Output of a DFT surrogate for known or invented materials (not calculations):

Sr₂AlIn₆Si₃Ir in Aea2, #41
functional: ML-r2SCAN
ratio of bulk to shear moduli (K/G): 2.03

Ge₁₉Cl₃₀ in P1, #1
functional: ML-r2SCAN+U shifted to the HSE06 gap
index of refraction n for 589 nm light: 2.27

SrCdZnSbAs in Cmc2₁, #36, (010) slab, from the bulk band edges
functional: ML-r2SCAN+rVV10
EA: 3.28 eV

CaPdTeO₆ in P312, #149
functional: ML-r2SCAN
me* (∥ ab): 2.69 m_e